Surrogate-model predictions

Crystal  Theory  Remark  Result
Cmcm Hf3AlN(001) on Pm-3n Cr3Si(110)  ML-r2SCAN+rVV10  -  ideal work of separation (W$_{sep}$) 4.55 J/m2
CoSn(0001)/PdCu$_3$(111)  ML-r2SCAN+rVV10  -  ideal work of separation (W$_{sep}$) 3.66 J/m2
AlB2-type YSi$_2$(10$\bar{1}$0)/SiGe(110)  ML-r2SCAN+rVV10  this method failed a lab check: work of separation  ideal work of separation (W$_{sep}$) 1.48 J/m2
P63/mmc MoSe2(0001) on I-42m Cu2HgGeS4(001)  ML-r2SCAN+rVV10  -  ideal work of separation (W$_{sep}$) 0.35 J/m2
SiO$_2$(100) (I$\bar{4}$2d)/Bi$_{12}$GeO$_{20}$(110)  ML-r2SCAN+rVV10  -  ideal work of separation (W$_{sep}$) 1.7 J/m2
CdF$_2$(111)/MgAl$_2$O$_4$(111)  ML-r2SCAN+rVV10  -  ideal work of separation (W$_{sep}$) 2.07 J/m2
Ru(10$\bar{1}$1)/Nb$_3$Pt(100)  ML-r2SCAN+rVV10  -  ideal work of separation (W$_{sep}$) 5.56 J/m2
LaB$_6$(111)/MgB$_7$(001)  ML-r2SCAN+rVV10  this method failed a lab check: work of separation  ideal work of separation (W$_{sep}$) 2.44 J/m2
Zn(0001)/Sr$_3$Ti$_2$O$_7$(001)  ML-r2SCAN+rVV10  this method failed a lab check: work of separation  ideal work of separation (W$_{sep}$) 0.77 J/m2
BaAg$_2$(011)/TiN(100)  ML-r2SCAN+rVV10  -  ideal work of separation (W$_{sep}$) 0.89 J/m2
LiGa(100)/YB$_4$(001)  ML-r2SCAN+rVV10  -  ideal work of separation (W$_{sep}$) 2.64 J/m2
Pm-3m TbHg(110) on P63/mmc Cr2AlC(0001)  ML-r2SCAN+rVV10  -  ideal work of separation (W$_{sep}$) 3.37 J/m2
LuRh$_2$(100)/Cu$_3$Ge(001)  ML-r2SCAN+rVV10  -  ideal work of separation (W$_{sep}$) 3.11 J/m2
BiI$_3$(0001)/Ar(111)  ML-r2SCAN+rVV10  -  ideal work of separation (W$_{sep}$) 0.12 J/m2
KF(100)/InSbS$_3$(001)  ML-r2SCAN+rVV10  -  ideal work of separation (W$_{sep}$) 0.21 J/m2
F-43m BAs(100) on P213 RuSi(100)  ML-r2SCAN+rVV10  -  ideal work of separation (W$_{sep}$) 3.29 J/m2
Nb$_3$B$_2$(110)/NaCl(110)  ML-r2SCAN+rVV10  this method failed a lab check: work of separation  ideal work of separation (W$_{sep}$) 0.79 J/m2
Cr$_3$C$_2$(001)/NbC(100)  ML-r2SCAN+rVV10  -  ideal work of separation (W$_{sep}$) 3.54 J/m2
Pt$_2$Si$_3$(0001)/ZnSe(111)B  ML-r2SCAN+rVV10  this method failed a lab check: work of separation  ideal work of separation (W$_{sep}$) 1.57 J/m2
W(110)/LaGaO$_3$(100) interface  ML-r2SCAN+rVV10  this method failed a lab check: a work of adhesion's change between two substrates  separation work 2.39 J/m2
MgAu(110)/Nb$_3$Sn(110)  ML-r2SCAN+rVV10  -  ideal work of separation (W$_{sep}$) 2.9 J/m2
Fddd Ag2SeO4(001) on P3121 Se(10-10)  ML-r2SCAN+rVV10  -  ideal work of separation (W$_{sep}$) 0.43 J/m2
Ac(111)/Na(100)  ML-r2SCAN+rVV10  -  ideal work of separation (W$_{sep}$) 0.71 J/m2
Fm-3m TaN(100) on Pnnm CuSe2(010)  ML-r2SCAN+rVV10  -  ideal work of separation (W$_{sep}$) 1.55 J/m2
PdCoO$_2$(01$\bar{1}$5)/SrTl(111)  ML-r2SCAN+rVV10  -  ideal work of separation (W$_{sep}$) 2.49 J/m2
Ag(100)/PrB$_6$(111)  ML-r2SCAN+rVV10  -  ideal work of separation (W$_{sep}$) 1.45 J/m2
P6/mmm YSi2(11-20) on P21/m V2O5(001)  ML-r2SCAN+rVV10  this method failed a lab check: work of separation  ideal work of separation (W$_{sep}$) 1.47 J/m2
Im-3m Fe(110) on C2/m GaTe(20-1)  ML-r2SCAN+rVV10  this method failed a lab check: work of separation  ideal work of separation (W$_{sep}$) 1.14 J/m2
BaBiO$_3$(10$\bar{1}$)/BaF$_2$(110)  ML-r2SCAN+rVV10  -  ideal work of separation (W$_{sep}$) 0.75 J/m2
Hf$_3$Ge(110)/WO$_3$(001)  ML-r2SCAN+rVV10  this method failed a lab check: work of separation  ideal work of separation (W$_{sep}$) 3.47 J/m2
CaZn$_2$As$_2$(0001)/tetragonal ZrO$_2$(001)  ML-r2SCAN+rVV10  -  ideal work of separation (W$_{sep}$) 0.84 J/m2
P63/mmc Re(0001) on C2/m CuNbO3(021)  ML-r2SCAN+rVV10  this method failed a lab check: work of separation  ideal work of separation (W$_{sep}$) 1.49 J/m2